PbAgP2Se6 (space group P-31c, #163) was studied in ML-r2SCAN+rVV10 (remark: without LO-TO splitting), where its highest optical phonon frequency at Γ equals 464 cm-1.